compound & space group & functional & estimated energy gap [eV] \\
\hline
Al2Zn8Ga14Si7GeAs32 & C2 & ML-G0W0 with spin-orbit coupling & 1.55 \\
GaAlLiS4 & P4122, no. 91 & ML-HSE06 & 0.00 \\
YPS3 & R3, no. 146 & ML-GW (G0W0@r2SCAN) & 3.31 \\
B3MnO4 & I-42m, no. 121 & ML-GW (G0W0@HSE06) & 4.81 \\
ZnAg2K2P2 & C2/m, no. 12 & ML-HSE06 & 1.80 \\
InLiSeS & Pm, no. 6 & ML-HSE06 & 2.53 \\
Hf2ZrTiO8 & P-1 & ML-HSE06 & 4.52 \\
TlScW2O8 & P2/c & ML-HSE06 & 4.01 \\
VIn7Cu16O32 & C2, no. 5 & ML-HSE06 & 1.57 \\
In2Eu3As4S12 & P21/m, no. 11 & ML-HSE06 & 1.04 \\
rubidium platinocyanide (Rb2Pt(CN)4) & I-4, no. 82 & ML-HSE06 & 3.78 \\
Sc6Cu6SnGe2Rh6 & C2, no. 5 & ML-HSE06 & 0.00 \\
ZnIn2O4 & R-3, no. 148 & ML-HSE06 & 2.53 \\
ScBi2CaO6 & R3, no. 146 & ML-HSE06 & 0.65 \\
caesium metagermanate (Cs2GeO3) & P21/c, no. 14 & ML-HSE06 & 4.91 \\
Mg4Te3Se & Pmm2 & an ML model of an optimally tuned hybrid with spin-orbit coupling & 3.54 \\
C6H13NO2 & P1, no. 1 & ML-HSE06 & 6.82 \\
AlCdGd3S7 & P63, no. 173 & ML-HSE06 & 3.18 \\
N8H9At3O2Co & P-1, no. 2 & ML-HSE06 & 2.66 \\
TaGaCd2N4 & I-42m, no. 121 & ML-HSE06 & 2.14 \\
C8H4O8Pb2 & P1, no. 1 & ML-HSE06 & 4.42 \\
Cd3Hf3Li4Cs2F24 & P3m1, no. 156 & ML-HSE06 & 7.41 \\
TiK2TeO6 & R3, no. 146 & ML-HSE06 & 4.21 \\
VCu3S4 & P-43m, no. 215 & ML-HSE06 & 1.97 \\